Estimated by a model fitted to DFT

When a nearest-neighbor pair of F substituting for S and Al substituting for Mo in 2H-MoS2 is calculated with surrogate HSE06 (remark: shallow levels aren't counted), the thermodynamic charge transition level (-1/-2) from the valence band is 0.68 eV.